Estimates, from a fitted model

# ML-estimated energy of formation [eV/atom]; ML-estimated modulus of elasticity [gigapascals]; ML-estimated Vickers hardness [GPa]
Gd5Y7Rh7: -0.67 56 2.77
TiGe3: -0.34 184 4.54
RbSi2: -0.12 37.1 2.63
LiFeSe2: -0.76 34.4 1.15
Mn3Si3Bi2O12: -2.36 117 5.7
zirconium tetrabromide (ZrBr4) (P2/c, no. 13): -1.58 16.1 0.70
Rb2ErAgF6: -3.15 47.4 1.70
FeSb3TeBr22: -0.52 13.4 0.76